Machine-learning estimates, not calculations

When Nb on Hf's site next to Ti on Hf's site in baddeleyite-type HfO2 is calculated with surrogate HSE06, the fixed-charge binding energy for Nb_Hf(-1) + Ti_Hf(-2) → Nb_Hf–Ti_Hf(-3) is -0.35 eV. When one Cl atom in place of a host C atom adjacent to N at a site normally held by C in 3C-SiC is calculated with ML-HSE06, the binding energy (positive if they attract) (Fermi level at mid-gap) is -1.08 eV.